Crystal, Space group, Case, Theory, Result
BiYO2(O2), Cm, at 300 K, ML-r2SCAN, isotope-pure lattice thermal conductivity (LTC) 6 W m⁻¹ K⁻¹
CsAgCuF5, C2/c, at a temperature of 300 K, ML-r2SCAN+U, isotope-pure lattice thermal conductivity (LTC) 0.9 W m⁻¹ K⁻¹
LaZr7Zn7N15, P63/mmc, at 300 K, ML-r2SCAN, isotope-pure lattice thermal conductivity (LTC) 5 W m⁻¹ K⁻¹
V4Zn5P6H20O20, P21/c, at a temperature of 300 K, ML-r2SCAN, isotope-pure lattice thermal conductivity (LTC) 1.6 W m⁻¹ K⁻¹
AlBTe3, P21/c, at 300 K, ML-r2SCAN+rVV10, isotope-pure lattice thermal conductivity (LTC) 2.3 W m⁻¹ K⁻¹
K2Rh2NpS6, C2/m, at a temperature of 300 K, ML-r2SCAN, isotope-pure lattice thermal conductivity (LTC) 4 W m⁻¹ K⁻¹
CsScSb2As2, C2221, temperature: 300, ML-r2SCAN+rVV10, "directionally averaged lattice thermal conductivity κl at 300 K for a monoisotopic composition (Peierls–Boltzmann equation, r2SCAN) 1.2 W m⁻¹ K⁻¹"
MgGa2Te2S2, R-3m, at a temperature of 300 K, ML-r2SCAN+rVV10, isotope-pure lattice thermal conductivity (LTC) 8 W m⁻¹ K⁻¹
Sr4SiP4, P-43n, -, ML-r2SCAN+rVV10, "directionally averaged lattice thermal conductivity κl at 300 K for a monoisotopic composition (Peierls–Boltzmann equation, r2SCAN) 4 W m⁻¹ K⁻¹"
Sr2MgBiSb, Cmc21, at a temperature of 300 K, ML-r2SCAN+rVV10, isotope-pure lattice thermal conductivity (LTC) 1.7 W m⁻¹ K⁻¹
Sr4ThPt3F24, R-3m, at a temperature of 300 K, ML-r2SCAN, isotope-pure lattice thermal conductivity (LTC) 1.2 W m⁻¹ K⁻¹
ZnAl2Te2Po2, C2, at a temperature of 300 K, ML-r2SCAN+rVV10, isotope-pure lattice thermal conductivity (LTC) 5 W m⁻¹ K⁻¹
Sb7O16(LaO3), Pm, temperature: 300, ML-r2SCAN, "directionally averaged lattice thermal conductivity κl at 300 K for a monoisotopic composition (Peierls–Boltzmann equation, r2SCAN) 7 W m⁻¹ K⁻¹"
Rb3MgGaO3, Pmmn, -, ML-r2SCAN, "directionally averaged lattice thermal conductivity κl at 300 K for a monoisotopic composition (Peierls–Boltzmann equation, r2SCAN) 1.1 W m⁻¹ K⁻¹"
RbICl4, R-3m, at a temperature of 300 K, ML-r2SCAN+rVV10, isotope-pure lattice thermal conductivity (LTC) 0.6 W m⁻¹ K⁻¹
Na2Li2SnS4, P21/c, at a temperature of 300 K, ML-r2SCAN+rVV10, isotope-pure lattice thermal conductivity (LTC) 0.9 W m⁻¹ K⁻¹
CsK2CuS2, Pnnm, -, ML-r2SCAN, "directionally averaged lattice thermal conductivity κl at 300 K for a monoisotopic composition (Peierls–Boltzmann equation, r2SCAN) 0.9 W m⁻¹ K⁻¹"
Hg2ZnSe3, Cc, temperature: 300, ML-r2SCAN, "directionally averaged lattice thermal conductivity κl at 300 K for a monoisotopic composition (Peierls–Boltzmann equation, r2SCAN) 0.5 W m⁻¹ K⁻¹"
TlCrGeO4, P212121, at a temperature of 300 K, ML-r2SCAN, isotope-pure lattice thermal conductivity (LTC) 1.4 W m⁻¹ K⁻¹
AuBS2, C2/c, -, ML-r2SCAN+rVV10, "directionally averaged lattice thermal conductivity κl at 300 K for a monoisotopic composition (Peierls–Boltzmann equation, r2SCAN) 4 W m⁻¹ K⁻¹"
BaLu2S4, Pnma, temperature: 300, ML-r2SCAN+rVV10, "directionally averaged lattice thermal conductivity κl at 300 K for a monoisotopic composition (Peierls–Boltzmann equation, r2SCAN) 4 W m⁻¹ K⁻¹"
dibarium germanate (Ba2GeO4), I4/mmm, -, ML-r2SCAN, "directionally averaged lattice thermal conductivity κl at 300 K for a monoisotopic composition (Peierls–Boltzmann equation, r2SCAN) 7 W m⁻¹ K⁻¹"
CaY4Te7, Cm, at a temperature of 300 K, ML-r2SCAN, isotope-pure lattice thermal conductivity (LTC) 1.4 W m⁻¹ K⁻¹
RbLi6TaO6, R-3m, -, ML-r2SCAN, "directionally averaged lattice thermal conductivity κl at 300 K for a monoisotopic composition (Peierls–Boltzmann equation, r2SCAN) 7 W m⁻¹ K⁻¹"